Surrogate-model predictions

estimated HSE06 predicts that a Re_{Ga}-C_{N} pair in wurtzite GaN has an E_bind (Fermi energy at mid-gap, > 0 is attractive) of 1.74 eV.
estimated HSE06 gives a Naᵢ-B_{Zr} pair in zircon-type ZrSiO₄ an E_bind (B_{Zr}⁻ + Naᵢ⁻ → (B_{Zr}-Naᵢ)²⁻, > 0 is attractive) of 2.12 eV.
estimated HSE06 gives a Na_{Al}-Cl_{O} pair in rhombohedral perovskite LaAlO₃ an E_bind (Cl_{O}⁺ + Na_{Al}⁺ → (Cl_{O}-Na_{Al})²⁺, > 0 is attractive) of 0.73 eV.
estimated HSE06 gives an Oᵢ-Kᵢ pair in HfZrO₄ in Pc, monoclinic (ordered alloy) an E_bind (Kᵢ⁺ + Oᵢ⁺ → (Kᵢ-Oᵢ)²⁺, > 0 is attractive) of 0.05 eV.
ML-estimated HSE06 gives a Feᵢ-Si_{Zn} pair in sphalerite ZnSe an E_bind (Si_{Zn}⁰ + Feᵢ⁰ → (Si_{Zn}-Feᵢ)⁰, > 0 is attractive) of 0.58 eV.
ML-predicted HSE06 predicts that Re on Ga's site next to Ta on Ga's site in zinc-blende GaP in F-43m has an E_bind (Fermi energy at the valence band edge, > 0 is attractive) of -0.97 eV.
ML-predicted HSE06 gives a Sn_{Ga}-Ni_{Ga} pair in CuAu-I ordered InGaAs₂ in P4̄m2, tetragonal (ordered alloy) an E_bind (Ni_{Ga}⁻ + Sn_{Ga}⁺ → (Ni_{Ga}-Sn_{Ga})⁰, > 0 is attractive) of 0.2 eV.
ML-predicted HSE06 predicts that Mn on Hf's site next to Se on O's site in monoclinic HfO2 in P21/c has an E_bind (Mn_{Hf}⁺ + Se_{O}⁶⁺ → (Mn_{Hf}-Se_{O})⁷⁺, > 0 is attractive) of 1.1 eV.
estimated HSE06 predicts that a Zr_{Zn}-Lu_{Zn} pair in wurtzite ZnO in P6₃mc, hexagonal has an E_bind (Fermi energy at the valence band edge, > 0 is attractive) of -0.85 eV.
ML-estimated HSE06 gives a V_{Si}-V_{Hf} pair in HfSiO₄ in I4₁/amd, tetragonal an E_bind (V_{Hf}⁺ + V_{Si}⁰ → (V_{Hf}-V_{Si})⁺, > 0 is attractive) of 1.72 eV.
surrogate HSE06 gives the complex formed by interstitial vanadium and a boron atom occupying a titanium lattice site in rutile (TiO₂) an E_bind (B_{Ti}⁰ + vanadiumᵢ³⁺ → (B_{Ti}-vanadiumᵢ)³⁺, > 0 is attractive) of 1.19 eV.
ML-estimated HSE06 gives a Gaᵢ-Cᵢ pair in zinc blende GaAs in F4̄3m, cubic an E_bind (neutral defects, > 0 is attractive) of 1.76 eV.